Estimates from a network trained on simulations for materials that may not exist (not simulated directly)

ML-r2SCAN run on CaInMo12S16 (space group C2) finished: interband imaginary permittivity ε″ at 5 eV = 10.6
ML-r2SCAN run on Y3Ga11 (space group Immm) finished: interband imaginary permittivity ε″ at 5 eV = 6.49
ML-r2SCAN run on Sc24Cr7InRu32 (space group I4/mmm) finished: interband imaginary permittivity ε″ at 5 eV = 12.2
ML-r2SCAN run on RhCu3Ga (space group P21/m) finished: interband imaginary permittivity ε″ at 5 eV = 7.40
ML-r2SCAN run on Sc2Pt4AgAl (space group P-3m1) finished: interband imaginary permittivity ε″ at 5 eV = 8.5
ML-r2SCAN run on SrCu2Ga2 (space group R3) finished: interband imaginary permittivity ε″ at 5 eV = 5.32
ML-r2SCAN run on CaRu2Al9 (space group P6/mmm) finished: interband imaginary permittivity ε″ at 5 eV = 8.45
ML-r2SCAN run on Ho5In2Pb2 (space group Cmce) finished: interband imaginary permittivity ε″ at 5 eV = 8.5
ML-r2SCAN run on Hf4RuAl3 (space group I4/mmm) finished: interband imaginary permittivity ε″ at 5 eV = 9.5
ML-r2SCAN+rVV10 run on As4SeS2 (space group R-3m) finished: interband imaginary permittivity ε″ at 5 eV = 7.35
ML-r2SCAN run on Ca3GdGa4Au4 (space group P-62m) finished: interband imaginary permittivity ε″ at 5 eV = 6.13
ML-r2SCAN run on SrIr6Sb4 (space group P-6m2) finished: interband imaginary permittivity ε″ at 5 eV = 9.8
ML-r2SCAN run on Cu5Au4Ga (space group P-1) finished: interband imaginary permittivity ε″ at 5 eV = 5.31
ML-r2SCAN run on Hf3SnC2 (space group P63/mmc) finished: interband imaginary permittivity ε″ at 5 eV = 9.1
ML-r2SCAN run on ZrAu3 (space group P63/mmc) finished: interband imaginary permittivity ε″ at 5 eV = 10.6
ML-r2SCAN run on CaTbGa4 (space group Immm) finished: interband imaginary permittivity ε″ at 5 eV = 8.8
ML-r2SCAN run on Nb4InP2S (space group P-6m2) finished: interband imaginary permittivity ε″ at 5 eV = 10.0
ML-r2SCAN run on BaPd4Ga2 (space group I4/mcm) finished: interband imaginary permittivity ε″ at 5 eV = 5.02
ML-r2SCAN+rVV10 run on Y8As3NSe4 (space group R-3m) finished: interband imaginary permittivity ε″ at 5 eV = 8.6
ML-r2SCAN run on Zr6NbIr5 (space group Cmmm) finished: interband imaginary permittivity ε″ at 5 eV = 13.9
ML-r2SCAN run on La2Co4CuAs3 (space group P-4m2) finished: interband imaginary permittivity ε″ at 5 eV = 8.9
ML-r2SCAN run on Ba4Y3Zn4Bi6Au8 (space group P-6m2) finished: interband imaginary permittivity ε″ at 5 eV = 6.74
ML-r2SCAN run on CaCu2Ga2 (space group I4/mmm) finished: interband imaginary permittivity ε″ at 5 eV = 6.45
ML-r2SCAN run on FePd8Cu2 (space group C2/m) finished: interband imaginary permittivity ε″ at 5 eV = 5.27
ML-r2SCAN run on Y6ScIn9Co23Pt (space group R-3m) finished: interband imaginary permittivity ε″ at 5 eV = 7.17
ML-r2SCAN run on Mg6AuSn (space group P4/mmm) finished: interband imaginary permittivity ε″ at 5 eV = 2.06
ML-r2SCAN run on MnCo8Ge3W2N6 (space group R-3m) finished: interband imaginary permittivity ε″ at 5 eV = 10.1
ML-r2SCAN run on Sr2Zr3Al3Rh5 (space group P-62m) finished: interband imaginary permittivity ε″ at 5 eV = 7.28
ML-r2SCAN run on Hf4GaN2 (space group I4/mcm) finished: interband imaginary permittivity ε″ at 5 eV = 7.27
ML-r2SCAN run on Ni4Pt (space group I4/m) finished: interband imaginary permittivity ε″ at 5 eV = 4.86
ML-r2SCAN run on Ti4Ir5Sn (space group P4/mmm) finished: interband imaginary permittivity ε″ at 5 eV = 13.9
ML-r2SCAN run on SrMg9In2 (space group I41/amd) finished: interband imaginary permittivity ε″ at 5 eV = 1.38